Rough figures, taken from calculations and perturbed at random.

Question: For the interface between Mg<sub>2</sub>La and InP(001) (remark: this method failed its lab check), what is the n-SBH in approximate r2SCAN with HSE06 band edges? Answer: 0.23 eV.
For reference, the approximate dielectric-dependent hybrid+SOC ΔE<sub>c</sub> (second layer relative to the first layer) for PbSnO3/BiScO3 on BiScO3(001) (remark: this method failed a lab check: barrier for electrons) is about 0.4 eV.
Turning to Ga interstitial migration in SnO<sub>2</sub> (No. 136, rutile, charge state +3), the approximate r2SCAN meta-GGA three-dimensional diffusion barrier (upper limit) amounts to about 2.2 eV.
As for a Fe substitutional on Ga paired with H in an interstitial position (Fe<sub>Ga</sub>–H<sub>i</sub>) in monoclinic Ga<sub>2</sub>O<sub>3</sub>, the (1+/0) CTL above the VBM with approximate r2SCAN meta-GGA comes out at about 2.59 eV.
The short answer is that the approximate PBE0 (0/1-) CTL above the VBM for a Sr substitutional on Hf paired with an Y substitutional on Hf (Sr<sub>Hf</sub>–Y<sub>Hf</sub>) in baddeleyite-type HfO<sub>2</sub> (remark: the host may rearrange around Sr_Hf–Y_Hf(0); the host may rearrange around Sr_Hf–Y_Hf(-1)) is 0.8 eV.
For the segregation energy with respect to a bulk site of the In dopant occupying Si site 1 in plane 2 of an amorphous Ti<sub>0.50</sub>Si<sub>0.50</sub> contact to Si (1 Ti and 4 Si nearest neighbors, sample 3), approximate r2SCAN (VASP, relaxed, spin orbit: False) yields about -1.1 eV.
[approximate HSE06 hybrid DFT] The pair binding energy (energy cost of separating the pair) for neutral pair from neutral constituents for a P substitutional on Si paired with a P substitutional on Si (P<sub>Si</sub>–P<sub>Si</sub>) in beta-Si<sub>3</sub>N<sub>4</sub> is about 3.00 eV.
Approximate r2SCAN meta-GGA impurity segregation energy (interface minus bulk InP) for substitutional Ge on the Ga or In site at the In<sub>0.5</sub>Ga<sub>0.5</sub>As/InP(001) heterointerface (areal density 0.72 × 10¹⁴ cm⁻²): about -0.1 eV.
For diffusion of the Zn<sub>Mg</sub>-V<sub>Mg</sub> complex in MgO (No. 225, rock-salt, charge state -2) (remark: 1 of the search's elastic bands or relaxations gave no result, which could hide a lower path), we find the approximate r2SCAN meta-GGA highest saddle-point energy for solute jumps to be 1.26 eV.
The approximate r2SCAN meta-GGA data give the three-dimensional diffusion barrier (upper limit) for Li interstitial migration in InGaZnO<sub>4</sub> (No. 10, ordered crystalline, charge state +1) as about 2.77 eV.
Note on diffusion of the Mn<sub>Ta</sub>-V<sub>Ta</sub> complex in TaC (No. 225, rock-salt) (remark: The lowest form has the vacancy as far from the guest as the definition allows, so they may repel, and be kept together only by the definition): highest saddle-point energy for solute jumps with approximate r2SCAN meta-GGA is 1.82 eV.
For reference, the approximate r2SCAN meta-GGA grain-boundary segregation free energy ΔG<sub>seg</sub> for Ni alloyed with Ga (T = 450 K) is about -0.10 eV.
Within approximate r2SCAN (VASP, relaxed), the segregation energy with respect to a bulk site for Se for Si in plane 3 (site 1, with 1 Ge and 3 Si as neighbours) at a contact of amorphous Ti0.33(Si,Ge)0.67 on Si0.5Ge0.5, sample 3 comes to about -0.5 eV.
